ML estimates for materials that may not exist (not first-principles results).

ML-r²SCAN run on KCo2Bi3S8 (C2/m, No. 12) finished: hole effective mass = 1.32 mₑ
ML-r2SCAN+rVV10 run on CaMoO4(001)/body-centered cubic W(110) (remark: this method failed a lab check) finished: interface separation energy = 2.02 J/m2
ML-r2SCAN+U run on CaMn3(P2O7)2 (P21/c, No. 14), (1 0 0) face, from the bulk band edges finished: ionisation energy = 7.12 eV
ML-r²SCAN run on Sr6Ca13Mg7 (R-3m, No. 166) finished: intraband plasma frequency = 2.27 eV
ML-r2SCAN+rVV10 run on ScTiS (P4/nmm, No. 129), neutral S vacancy (V_S), S-rich finished: ΔEf = 4.98 eV
an ML model of a dielectric-dependent hybrid + SOC run on La0.5Bi0.5Sc0.5In0.5O3/SrTi0.25Ge0.75O3 heterojunction, pseudomorphic on PbTiO3(001) (remark: this method failed a lab check) finished: conduction band offset Ec(SrTi0.25Ge0.75O3) − Ec(La0.5Bi0.5Sc0.5In0.5O3) = -0.77 eV
ML-r²SCAN run on film of HfH2 on ZnTe(110) finished: interface energy = 0.98 J/m2
ML-r²SCAN run on Sc3Ir on an amorphous ZrO2 substrate, with 7 interfacial O atoms per nm² (remark: a learned potential made the glass; this method failed a lab check) finished: effective work function (EWF) = 3.51 eV
ML-r²SCAN run on amorphous Hf0.52Al0.44Lu0.04O0.7N0.7 (remark: a learned potential made the glass) finished: dielectric constant κ (static) = 17.7
ML-r2SCAN+rVV10 run on Cu2CdNiTe4 (I-42m) finished: bulk elastic modulus = 59 GPa
ML-r2SCAN and HSE06 run on barium gadolinium niobate (Fm-3m, No. 225) finished: high-frequency dielectric constant ε∞ = 4.23
an ML model of the study of adsorption in HSE06+D4 (starting from r2SCAN's structures) run on CrNbO5 (P21/m, No. 11), (1 0 -2) face finished: energy of adsorption of NH3 from the D4-corrected HSE06 hybrid functional = -1.34 eV